Surrogate-model predictions

crystal & symmetry & case & functional & remark & result \\
\hline
3C-SiC & - & boron at a carbon site next to germanium replacing a silicon atom & ML-estimated HSE06 & - & binding energy for B_C(-1) + Ge_Si(0) → B_C–Ge_Si(-1) 0.1 eV \\
HfZrO4 & Pc & Ag on Zr's site next to Sr on Zr's site, an ordered alloy & ML-HSE06 & shallow levels aren't counted & transition level for 0/-1 relative to the VBM 0.82 eV \\
α-Al2O3 & - & Ga at an O site paired with an extra, interstitial Mn atom & ML-predicted HSE06 & - & binding energy (positive if they attract) (Fermi level at the valence band's top) -3.68 eV \\
bixbyite In2O3 & - & nearest-neighbour pair of Sc at a site normally held by In and Zn on the In sublattice & ML-predicted HSE06 & shallow levels aren't counted & E(0/-1) − E_VBM 0.99 eV \\